ML estimates for known or invented materials:

Calculations on Sr2Ca3Pd2 [C2/m] with ML-DFT (r2SCAN) yield a reflectance at 650 nm of 67.9 %.
Calculations on Br₃In₂Li [I4/mmm, No. 139] with ML-r2SCAN+rVV10 shifted to the HSE06 gap yield a direct optical absorption coefficient α at λ = 589 nm of 0.7 per μm.
With ML-r2SCAN with HSE06 band edges, we obtain for the point defect Co_Ga in AlF₆Ga [R3̄, No. 148] (growth conditions most conducive to defect formation) (remark: further charges may be stable) a defect formation energy of the +2 charge state for EF at the valence band edge of -2.17 eV.
Calculations on Ir₃SiTi₁₂ [Pm3̄m, No. 221] with ML-DFT (r2SCAN) yield a magnetic moment of 0.095 Bohr magnetons per atom.
With ML-DFT (r2SCAN), we obtain for CoFeGa₄Mn₂ [P4/mmm, No. 123] an imaginary permittivity ε″ at 633 nm of 19.4.
Calculations on Br₆Co₃O₆Sb₄ [R3, No. 146] with ML-r2SCAN+U yield a B of 27 GPa.
With ML-r2SCAN+U and HSE06, we obtain for CoNa₆O₄ [P4₂/nmc, No. 137] an integrated intensity of the strongest infrared absorption band of 903 km/mol.
With ML-r2SCAN+U, we obtain for Hf₄Ni₄O₁₉ [P1, No. 1] an elastic stiffness C33 of 143 GPa.